Machine-learning estimates, not calculations

periclase (MgO), H interstitial defect complexed with a Ca dopant on a Mg site (H<sub>i</sub>–Ca<sub>Mg</sub>); ML-HSE; complex binding energy (E<sub>F</sub> at midgap, positive = bound) 0.13 eV
monoclinic ZrO<sub>2</sub> (P2<sub>1</sub>/c), Li dopant on a Zr site complexed with an Al dopant on a Zr site (LiZr–AlZr); surrogate HSE; complex binding energy ((Al<sub>Zr</sub>-Li<sub>Zr</sub>)[4-] formed from Al<sub>Zr</sub>[-] + Li<sub>Zr</sub>[3-], positive = bound) -0.09 eV
InGaZnO<sub>4</sub> (P2/m), F dopant on an O site complexed with a Ca dopant on a Ga site (FO–CaGa), modeled as an ordered alloy; ML-predicted HSE (remark: shallow levels aren't counted); (+/0) level relative to the valence band maximum 0.21 eV
baddeleyite-type HfO<sub>2</sub>, Na dopant on a Hf site complexed with a Ba dopant on a Hf site (NaHf–BaHf); ML-predicted HSE; complex binding energy (neutral defects, positive = bound) 1.99 eV
diamond cubic Si, Cu interstitial defect complexed with P at a substitutional site (Cu<sub>i</sub>–P<sub>Si</sub>); estimated HSE; complex binding energy ((P<sub>Si</sub>-Cu<sub>i</sub>)[0] formed from P<sub>Si</sub>[+] + Cu<sub>i</sub>[0] + e⁻, positive = bound) 0.45 eV
2H-MoS2 (P63/mmc), O on S's site next to Se on S's site; ML-estimated HSE; complex binding energy (neutral defects, positive = bound) 0.01 eV
β-Ga2O3 (C2/m), Cl on O's site next to Mo on Ga's site; ML-predicted HSE (remark: shallow levels aren't counted); (2+/+) level relative to the valence band maximum 2.57 eV
diamond-cubic Ge, O interstitial defect complexed with Zn at a substitutional site (O<sub>i</sub>–Zn<sub>Ge</sub>); ML-HSE; complex binding energy ((Zn<sub>Ge</sub>-O<sub>i</sub>)[0] formed from Zn<sub>Ge</sub>[2-] + O<sub>i</sub>[0] + 2 h⁺, positive = bound) 0.21 eV
3C-SiC (F-43m), Be on C's site next to H on Si's site; ML-predicted HSE; complex binding energy ((Be<sub>C</sub>-H<sub>Si</sub>)[-] formed from Be<sub>C</sub>[0] + H<sub>Si</sub>[-], positive = bound) 2.42 eV
zinc blende ZnS (F-43m), Na dopant on a Zn site complexed with a Ca dopant on a Zn site (NaZn–CaZn); ML-estimated HSE (remark: shallow levels aren't counted); (0/-) level relative to the valence band maximum 0.17 eV
quartz (SiO<sub>2</sub>) (P3<sub>2</sub>21), Y dopant on a Si site complexed with a Fe dopant on a Si site (YSi–FeSi); estimated HSE; complex binding energy ((Fe<sub>Si</sub>-Y<sub>Si</sub>)[-] formed from Fe<sub>Si</sub>[0] + Y<sub>Si</sub>[-], positive = bound) 0.63 eV
zinc blende GaSb (F-43m), N dopant on a Sb site complexed with a Ca dopant on a Ga site (NSb–CaGa); ML-HSE; complex binding energy ((Ca<sub>Ga</sub>-N<sub>Sb</sub>)[-] formed from Ca<sub>Ga</sub>[-] + N<sub>Sb</sub>[0], positive = bound) 0.92 eV
Si2N2O (Cmc21), C on N's site next to Re on Si's site; surrogate HSE (remark: shallow levels aren't counted); (2+/+) level's depth below the conduction band minimum 5.37 eV
zinc blende ZnTe, Ru diffusing interstitially, q=0; ML-estimated HSE; migration barrier 0.89 eV
sapphire (Al<sub>2</sub>O<sub>3</sub>), Sb dopant on an Al site complexed with a Fe dopant on an Al site (SbAl–FeAl); ML-predicted HSE; complex binding energy ((Fe<sub>Al</sub>-Sb<sub>Al</sub>)[3-] formed from Fe<sub>Al</sub>[-] + Sb<sub>Al</sub>[2-], positive = bound) -0.08 eV
wurtzite GaN (P6<sub>3</sub>mc), O interstitial defect complexed with a F interstitial defect (O<sub>i</sub>–F<sub>i</sub>); surrogate HSE; complex binding energy (E<sub>F</sub> at midgap, positive = bound) 0.9 eV
rutile GeO<sub>2</sub>, Cu interstitial defect complexed with a F dopant on an O site (Cu<sub>i</sub>–F<sub>O</sub>); ML-estimated HSE; complex binding energy ((F<sub>O</sub>-Cu<sub>i</sub>)[2+] formed from F<sub>O</sub>[+] + Cu<sub>i</sub>[+], positive = bound) -0.16 eV
rhombohedral LaAlO3 (R-3c), Be on Al's site next to interstitial H; ML-predicted HSE (remark: shallow levels aren't counted); (2+/+) level relative to the valence band maximum 0.4 eV
C (Fd-3m), O interstitial defect complexed with Sn at a substitutional site (O<sub>i</sub>–Sn<sub>C</sub>); surrogate HSE (remark: shallow levels aren't counted); (+/0) level relative to the valence band maximum 0.49 eV
zinc-blende InP (F-43m), F on P's site next to P on In's site; ML-HSE; complex binding energy (neutral defects, positive = bound) 1.83 eV
zircon-type ZrSiO<sub>4</sub>, Sr dopant on a Zr site complexed with a Nb dopant on a Zr site (SrZr–NbZr); ML-HSE; complex binding energy ((Nb<sub>Zr</sub>-Sr<sub>Zr</sub>)[-] formed from Nb<sub>Zr</sub>[+] + Sr<sub>Zr</sub>[2-], positive = bound) 0.77 eV
anatase (TiO<sub>2</sub>), Sr dopant on a Ti site complexed with a Re dopant on a Ti site (SrTi–ReTi); surrogate HSE; complex binding energy ((Re<sub>Ti</sub>-Sr<sub>Ti</sub>)[-] formed from Re<sub>Ti</sub>[+] + Sr<sub>Ti</sub>[2-], positive = bound) 0.23 eV
HfZrO<sub>4</sub> (Pc), Zr vacancy defect complexed with a N dopant on an O site (VZr–NO), modeled as an ordered alloy; ML-estimated HSE; complex binding energy ((N<sub>O</sub>-Vac<sub>Zr</sub>)[0] formed from N<sub>O</sub>[+] + Vac<sub>Zr</sub>[-], positive = bound) 4.45 eV
w-AlN, As dopant on a N site complexed with an As dopant on a N site (AsN–AsN); ML-predicted HSE; complex binding energy ((As<sub>N</sub>-As<sub>N</sub>)[2+] formed from As<sub>N</sub>[+] + As<sub>N</sub>[+], positive = bound) 1.31 eV